Machine-learning estimates for materials that may not exist.

ML-r2SCAN+rVV10 with HSE06 band edges run on cubic Sc3InN(111)/rhombohedral ScCl3(0001) interface (remark: this method failed a lab check) finished: p-type Schottky barrier height = 4.4 eV
ML-r2SCAN+rVV10 with HSE06 band edges run on P63/mmc PtSb(10-11) on P63mc ZnO(10-10) (remark: this method failed a lab check) finished: p-type Schottky barrier height = 2.2 eV
ML-r2SCAN+rVV10 with HSE06 band edges run on cubic Ir(110)/rhombohedral KDyS2(10-14) interface, fit 2 (remark: this method failed a lab check; 4f levels left out) finished: p-type Schottky barrier height = 2.2 eV
ML-r2SCAN+rVV10 with HSE06 band edges run on tetragonal TiAl(110)/hexagonal CrSi2(10-10) interface (remark: this method failed a lab check) finished: p-type Schottky barrier height = 0.3 eV